ML-r2SCAN+rVV10 with HSE06 band edges gives CuZn(110) on Ta2O5(100) (B-type pentoxide structure) an electron barrier of 0.56 eV.
ML-HSE06 + SOC predicts that an AlP0.375Sb0.625/In0.375Al0.625As0.625Sb0.375 heterostructure, (001) orientation, at the in-plane lattice constant of In0.125Al0.875Sb (remark: this method failed a lab check) has an electron barrier from the first layer into the second of 0.03 eV.
ML-r2SCAN predicts that the aluminum–strontium anti-site defect pair in Sr5Al6O14 [Cmc2_1] (charge: 0) has an energy to exchange two nearby atoms of 3.48 eV.
an ML model of a learned potential gives Si30.4Al8.1O38.8N22.8 glass a density of 2.67 g/cm³.
ML-r2SCAN predicts that RbMnAsP2O9 [P2_1] has a bulk modulus of 59 GPa.
ML-r2SCAN predicts that the (100) surface of Hf2V2MoO12 [Pbcn] has a surface energy of 0.57 J/m².
ML-HSE06 predicts that AgSbO(SeO3)2 (100) [Cmcm] (from the bulk band edges) has an ionization potential of 5.91 eV.
ML-r2SCAN+rVV10 gives LiMg3AlTeSe4 [R-3m] a mean lattice thermal conductivity with one isotope of each element at 300 K by the Boltzmann equation in r2SCAN of 4.2 W/(m K).
ML-r2SCAN+rVV10 with HSE06 band edges predicts that tetragonal HfO2(001) deposited on Rb2TeCl6(100) has a valence offset (film less substrate) of -1.51 eV.
ML-HSE06 predicts that Sr7CdAl12Te24Se2 [R3m] has a formation energy of -1.01 eV per atom.
ML-r2SCAN+rVV10 predicts that a two-layer V2AgS4 slab (remark: this method failed a lab check) has a work of separation of 0.438 J/m².
ML-r2SCAN+rVV10 gives Sn-Zn-Mg-O glass (cation ratio Sn:Zn:Mg = 59:35:6) (remark: a learned potential made the glass) a Young's modulus of 120 GPa.
ML-r2SCAN predicts that the amorphous SiO2–crystalline Nb3ZrN4 interface (remark: a learned potential made the glass) has a unrelaxed work of separation of 0.69 J/m².
ML-r2SCAN+rVV10 gives amorphous Ge44Ga12Se35S9 (remark: a learned potential made the glass) a Young's modulus of 42.6 GPa.
ML-PBEsol gives Nb7Fe4Co7Ni2 [R-3c] a formation energy of -0.20 eV per atom.
ML-HSE06 predicts that a Li-on-Ba antisite (Li(Ba)) in Li2BaSi [P-43m] (remark: further charges may be stable) has a transition level above valence band (0/-1) of 0.00 eV.
ML-r2SCAN gives CsLiHfTe3 [C2/c] an electronic permittivity by r2SCAN of 6.84.
ML-r2SCAN predicts that ZrSnO4 (001) [I4_1/a] (from the bulk band edges) has an ionization potential of 7.89 eV.
ML-r2SCAN, quasi-harmonic to first order gives SrZn27Ni12 [I-43m] a mean linear thermal expansion at 300 K by r2SCAN of 15.3 10⁻⁶/K.
an ML model of a learned potential gives gallium-arsenic-selenium-sulfur glass (32 at.% Ga, 13 at.% As, 39 at.% Se and 16 at.% S) a density of 4.23 g/cm³.
ML-r2SCAN+rVV10 predicts that Sc6As2PTe3 [C2/m] has a plasma frequency of 3.09 eV.
ML-r2SCAN+rVV10 with HSE06 band edges predicts that a Se dopant on a Te site (Se(Te)) in Ag2ZnSiTe4 [I-4] (in the growth regime where the defect forms most readily) (remark: further charges may be stable) has a formation energy with Fermi level in mid gap of 0.23 eV.
ML-r2SCAN+rVV10 gives Te13H16Ca4 [P-1] a mean electron effective mass of 0.73 electron masses.
ML-RPBE predicts that Te2IrSe6 (001) [Pmma] has an adsorption energy of O by RPBE of 1.85 eV.